Estimates, from a fitted model

# ML-estimated Young's modulus [GPa]; ML-estimated point of fusion [kelvins]
Bi0.9As0.1 38.6 558
DyCoSb 130 1703
Cu0.749Nb0.321Mn2 175 1422
Ti0.62V0.38C 477 2922
LaAl0.89Ni4.11 149 1530
Ag2S0.96Se0.04 27.9 1042
Nd0.95La0.05 41.2 1224
BaMnFe2Se4 40.1 1318
Ba6Mg3Nb2Fe2O17 200 2002
Fe0.97Ni0.03 198 1682
Lu6Pd16Si7 149 1683
GeSi3Te4 40.7 842
V2.51Mo0.49Si 293 2285
Cu2Ga0.08Ge0.92Se3 55 989
Cd3SnO 34.0 664
Ti0.6V0.4C 475 2893